Learned estimates of DFT results for real and hypothetical materials (not calculations):

With ML-r2SCAN shifted to the HSE06 gap, we obtain for trigonal NaFeF4 (No. 144) a birefringence at long wavelengths of 0.017.
With ML-r2SCAN+U shifted to the HSE06 gap, we obtain for monoclinic Sr3SiMnO6 (No. 15) a birefringence at long wavelengths of 0.016.
With ML-r2SCAN shifted to the HSE06 gap, we obtain for orthorhombic ZnScO(AsO4) (No. 62) a birefringence at long wavelengths of 0.05.
With ML-r2SCAN+U+rVV10 shifted to the HSE06 gap, we obtain for TiPdO4 (C2/m) a birefringence at long wavelengths of 0.4.
With ML-r2SCAN+U shifted to the HSE06 gap, we obtain for orthorhombic CuGaO(PO4) (No. 62) a birefringence at long wavelengths of 0.09.
Calculations on triclinic BiSi2AlS4 (No. 2) with ML-r2SCAN shifted to the HSE06 gap with spin–orbit coupling yield a birefringence at long wavelengths of 0.4.
With ML-r2SCAN+rVV10 shifted to the HSE06 gap, we obtain for triclinic C12H12Ho2V2O16 (No. 2) a birefringence at long wavelengths of 0.19.
Calculations on Cs5RbCl6 (C2/m) with ML-r2SCAN+rVV10 shifted to the HSE06 gap yield a birefringence at long wavelengths of 0.0010.
Calculations on monoclinic Ti(UO4)2 (No. 12) with ML-r2SCAN+rVV10 shifted to the HSE06 gap yield a birefringence at long wavelengths of 0.17.
With ML-r2SCAN shifted to the HSE06 gap, we obtain for Y2Mo2O9 (P-1) a birefringence at long wavelengths of 0.10.
Calculations on S24H16Cd2N18 (P-1) with ML-r2SCAN+rVV10 shifted to the HSE06 gap yield a birefringence at long wavelengths of 0.5.
Calculations on monoclinic K2VO2Cl3 (No. 14) with ML-r2SCAN shifted to the HSE06 gap yield a birefringence at long wavelengths of 0.07.
Calculations on orthorhombic Tl2In6Te5I3Br (No. 65) with ML-r2SCAN+rVV10 shifted to the HSE06 gap yield a birefringence at long wavelengths of 0.11.
Calculations on monoclinic RbK2NaBr4 (No. 10) with ML-r2SCAN shifted to the HSE06 gap with spin–orbit coupling yield a birefringence at long wavelengths of 0.003.
Calculations on monoclinic Co3H12C4O7 (No. 10) with ML-r2SCAN+rVV10 shifted to the HSE06 gap yield a birefringence at long wavelengths of 0.05.
With ML-r2SCAN+rVV10 shifted to the HSE06 gap, we obtain for KPbInS4 (Imma) a birefringence at long wavelengths of 0.16.